Machine-learning estimates, not calculations

At the estimated DFT-HSE06 level, a P-for-O substitution complexed with interstitial Na in m-HfO$_{2}$ (remark: shallow levels aren't counted) shows a transition level ε(+6/+4) measured from the VBM of 1.73 eV.

At the ML-predicted DFT-HSE06 level, a C-for-O substitution complexed with interstitial C in rutile TiO$_{2}$ [P4$_{2}$/mnm] shows an association energy ((C$_\text{O}$-C$_\text{i}$)$^{+4}$ from C$_\text{O}^{+3}$ + C$_\text{i}^{+1}$, > 0 is attractive) of 1.83 eV.

According to ML-predicted DFT-HSE06, Ag interstitial migration in lanthanum oxide (La$_{2}$O$_{3}$) [P$\bar{3}$m1] (hexagonal, +2 charge state) has a migration barrier of 1.04 eV.

According to surrogate DFT-HSE06, a Ni-for-Zr substitution complexed with interstitial Fe in m-ZrO$_{2}$ has an association energy (Fermi level at the host's own trapped hole's level, > 0 is attractive) of 0.34 eV.